Estimates from a network trained on simulations for materials that may not exist (not calculations)

| Compound | Symmetry | Method | Permittivity at 633 nm (ε1) |
|---|---|---|---|
| LaCu<sub>2</sub>Al | #194 | ML-r²SCAN | -7 |
| Y<sub>4</sub>Bi<sub>2</sub>PAs | #10 | ML-r2SCAN+rVV10 | 8 |